Approximate values from a learned model for real and hypothetical materials (not first-principles results)

Task: estimate the ML-HSE06 hybrid DFT result for BaO4PaRb (space group C2/m, No. 12).
Answer: estimated bandgap energy 4.93 eV

Q: What does an ML model of the study of adsorption in HSE06 (starting from r2SCAN's structures) give for GeLu2Sc2 (100) (space group P4/mbm, No. 127)?
A: The hydrogen adsorption energy calculated with the HSE06 hybrid functional is -1.19 eV.

Task: estimate the ML model of a learned potential result for Al–Si–La–O–N glass (25.8 at.% Al, 13.3 at.% Si, 2.5 at.% La, 36.8 at.% O and 21.6 at.% N).
Answer: density 3.22 g/cm³

Task: estimate the ML-HSE06 hybrid DFT result for Si–La–Ti–O glass (19 at.% Si, 10.9 at.% La, 5.3 at.% Ti and 64.9 at.% O) (remark: a learned potential made the glass).
Answer: estimated band gap (tail states included) 4.87 eV

Task: estimate the ML-r2SCAN meta-GGA result for the a-SiO2/a-HfO2 interface with Mg–Sc oxide interlayer (cation ratio 50:50) (remark: a learned potential made the glass; this method failed a lab check; the HfO2 is largely crystalline).
Answer: ΔVt -0.256 V

Task: estimate the ML-r2SCAN+U result for CrIn2MnO6 (space group P1, No. 1).
Answer: m_h* 3.5 m_0

Task: estimate the ML-r2SCAN meta-GGA result for GaMg2Ni3 (space group P312, No. 149).
Answer: formation energy per atom -0.26 eV atom⁻¹

Task: estimate the ML-r2SCAN+rVV10 result for Mg2OF2 (space group P21/m).
Answer: m_h* 3.3 m_0

Task: estimate the ML-HSE06 hybrid DFT result for Ge24N31P (11-20) (space group R3m, No. 160) (from the bulk band edges).
Answer: E_vac − E_VBM 6.59 eV

Q: What does ML-r2SCAN meta-GGA give for amorphous SiO2 with an AuIr metal gate (remark: a learned potential made the glass)?
A: The unrelaxed work of separation is 0.10 J/m2.

Task: estimate the ML-r2SCAN meta-GGA result for BiGaO3 (010) (space group Cmc2_1, No. 36).
Answer: surface energy γ 0.60 J/m2

Task: estimate the ML model of a dielectric-dependent hybrid + SOC result for β-Al1.5Ga0.5O3/β-Ga2O3 on β-AlGaO3(−201) (remark: this method failed a lab check).
Answer: conduction-band offset (β-Ga2O3 minus β-Al1.5Ga0.5O3) -1.29 eV

Q: What does ML-r2SCANh give for BaCdO8Sc4 (space group Imm2, No. 44) (remark: without LO-TO splitting)?
A: The highest phonon wavenumber at q = 0 (without LO–TO splitting) is 685 cm^-1.

Task: estimate the ML-HSE06 + SOC result for the In0.9375Ga0.0625As0.4375P0.5625/InSb heterojunction, pseudomorphic on GaAs0.1875Sb0.8125(001) (remark: this method failed a lab check).
Answer: valence-band offset (In0.9375Ga0.0625As0.4375P0.5625 minus InSb) -1.15 eV

Task: estimate the ML-r2SCAN meta-GGA result for Au2Cr8F6O27Ta6 (space group P-3m1, No. 164).
Answer: formation energy per atom -2.63 eV atom⁻¹

Q: What does ML-r2SCAN with HSE06 band edges give for antisite Na on the Cd sublattice in CdNa2S4Sn (space group I-42m, No. 121) (in the growth that favours it most) (remark: further charges may be stable)?
A: The formation energy with the Fermi level at midgap is 0.50 eV.